SrZnF5 (C2/c) | ML-DFT (r2SCAN) | c-axis hole effective mass 2.0 m0
La3Au3Bi (C2/m) | ML-DFT (r2SCAN) | magnetization M 0.01 μB/atom
ScAuGa2Te4 (I-4) | ML-r2SCAN+rVV10 | energy separation between the two highest valence bands 0.16 eV
Pd8Si2Sr (C2/m) | ML-DFT (r2SCAN) | lateral contraction ratio ν 0.36
Y2HfAg9 (P4/mmm) | ML-DFT (r2SCAN) | solar absorptance of an opaque sample 40 %
C9H12INO3 (P21) | ML-r2SCAN+rVV10 | ΔHf (incl. SOC) -0.3 eV/atom
La5RhTe4 (P63/mmc), (10-10) surface | ML-r2SCAN+rVV10 | half the trace of the surface stress tensor (tensile positive) 0.2 N/m
SbTlH2Cl4 (I422) | ML-r2SCAN shifted to the HSE06 gap + spin-orbit coupling | birefringence (λ = 589 nm) 0.08